# Estimates from a network trained on simulations for known or invented materials (not calculations)

Within ML-r2SCAN+U, K2CuOsO6 [I4/mmm] is found to have a bulk modulus of 79 GPa.
amorphous Si67Ca21Al12 oxide was studied in ML-r2SCAN with HSE06's shift (remark: a learned potential made the glass; this method failed a lab check), where its predicted Tauc gap equals 6.76 eV.
Within ML-r²SCAN, the intermetallic TaGa2(010) surface [Cmcm] is found to have a surface energy of 1.49 J/m².
Sn2HfO6 [Pnnm] was studied in ML-r2SCAN+U, with HSE06's ε∞, where its static dielectric constant equals 14.1.
the a-Al0.9Nb0.1O1.6/single-layer MoS2 insulator-semiconductor interface was studied in ML-r2SCAN with hybrid band edges (remark: a learned potential made the glass; this method failed a lab check), where its electron barrier equals 1.88 eV.
Within ML-HSE06, a lithium atom occupying a zinc lattice site in sodium zinc phosphate [P2_1/c] (remark: further charges may be stable) is found to have a transition level above valence band (0/-1) of 0.87 eV.
CdS0.5Se0.5/GaAs on InP(001) was studied in ML-HSE06 with spin–orbit coupling (remark: this method failed a lab check), where its electron barrier from the first layer into the second equals 0.24 eV.
Within ML-r²SCAN, BaTmCuS3 (barium thulium copper sulfide) [Cmcm] is found to have a bulk modulus of 61 GPa.
MnAlZrO5 (manganese aluminum zirconium oxide) [Cc] was studied in ML-r2SCAN+U, where its formation energy equals -3.07 eV per atom.
the RbNa2Am3Te4Se8(20-1) surface [Pm] was studied in ML-r²SCAN, where its work function equals 4.67 eV.
N vacancy in Ag2HfN2 [I4/mmm] was studied in ML-HSE06 (remark: further charges may be stable), where its transition level above valence band (+1/0) equals 1.20 eV.
In(101) on KCl(001) (rock salt structure) was studied in ML-r2SCAN+rVV10 (remark: this method failed a lab check), where its work of separation equals 0.25 J/m².
Within ML-r2SCAN+rVV10, Ga2BiTe [Cmcm] is found to have a predicted band gap of 0.00 eV.
monolayer WSi2N4 on RuO2(110) was studied in ML-r2SCAN+rVV10 with HSE06 band edges (remark: this method failed a lab check), where its electron barrier equals 2.06 eV.
La2SnBi2O8 (lanthanum tin bismuth oxide) [C2/m] was studied in ML-r2SCAN+U (remark: without LO-TO splitting), where its highest zone-center phonon frequency equals 617 cm⁻¹.
Within ML-r2SCAN with hybrid band edges, the a-GaO1.29Dy0.14/InGaAs2 insulator-semiconductor interface (remark: a learned potential made the glass; this method failed a lab check; 4f levels left out) is found to have an electron barrier of 0.90 eV.
Within ML-r2SCAN, quasi-harmonic to first order, BaPd3O7 (barium palladium oxide) [R-3] is found to have a mean linear thermal expansion at 300 K by r2SCAN of 6.3 10⁻⁶/K.
potassium scandium tungstate [P-3m1] was studied in ML-r²SCAN (remark: without LO-TO splitting), where its highest zone-center phonon frequency equals 1025 cm⁻¹.
The (010) surface of Rb6InGaSb4 [P21/m] was studied in ML-r²SCAN, where its surface energy equals 0.19 J/m².
CsKAs (cesium potassium arsenide) [R-3m] was studied in ML-r2SCAN+rVV10, where its mean linear thermal expansion at 300 K equals 28.9 ppm/K.
Within an ML model of a learned potential, non-crystalline germanium-silicon-antimony-sulfur (35 at.% Ge, 10 at.% Si, 8 at.% Sb and 47 at.% S) is found to have a density of 3.34 g/cm³.
the Al0.375Ga0.625As0.375P0.625/GaAs heterojunction (substrate: GaAs(110)) was studied in ML-HSE06 with spin–orbit coupling (remark: this method failed a lab check), where its electron barrier from the first layer into the second equals -0.22 eV.
the Sr2Ru(OH)8(010) surface [P2_1/c] (from the bulk band edges) was studied in ML-HSE06, where its ionization potential equals 5.22 eV.
The (0001) surface of PrCo5Sn [P63/mmc] was studied in ML-RPBE, where its adsorption energy of N by RPBE equals -0.75 eV.
intermetallic ScMgIr2 [Fm-3m] was studied in ML-r²SCAN, where its shear modulus equals 82 GPa.
the In0.125Ga0.875As0.9375P0.0625/AlGaAs (Al content 25%) heterojunction (substrate: GaAs(110)) was studied in ML-HSE06 with spin–orbit coupling (remark: this method failed a lab check), where its hole barrier from the first layer into the second equals 0.18 eV.
Within ML-r2SCAN+rVV10, the lanthanum hydroxide(12-30) surface [P6_3/m] is found to have a surface energy of 0.56 J/m².
Within ML-r²SCAN, the (010) face of CuHg2InS4 (copper mercury indium sulfide) [Pmn2_1] is found to have a surface energy of 0.21 J/m².
Within ML-r²SCAN, intermetallic TiWPd6 [P4/mmm] is found to have a shear modulus of 90 GPa.
non-crystalline silicon-antimony-tellurium-selenium (11 at.% Si, 39 at.% Sb, 27 at.% Te and 23 at.% Se) was studied in ML-r2SCAN+rVV10 (remark: a learned potential made the glass), where its density equals 5.15 g/cm³.
Ga2SeS2 [Cc] was studied in ML-r²SCAN, where its hole mass equals 1.26 m_e.
Within ML-r2SCAN with HSE06's shift, amorphous Hf48Al22Zr19Si11 oxynitride with 28% N (remark: a learned potential made the glass; this method failed a lab check) is found to have a predicted Tauc gap of 3.84 eV.